Fe$_{4}$MoNiTaZn in #69 by ML-r²SCAN → formation energy per atom 0.03 eV/atom
Bi$_{2}$CaMg$_{2}$ in #164, point defect Li$_\text{Mg}$ by ML-r2SCAN+rVV10 with HSE06 band edges (remark: further charges may be stable) → acceptor ionization energy (0/-1) 0.01 eV
amorphous Lu47Si30Sn23 oxide by ML-r2SCAN+rVV10 (remark: a learned potential made the glass) → density (d) 6.61 g/cc
NPd$_{2}$W$_{3}$ in #213, interchange of one W atom and one Pd atom, charge: 0 by ML-r²SCAN → energy required to interchange two atoms on nearby lattice sites 2.21 eV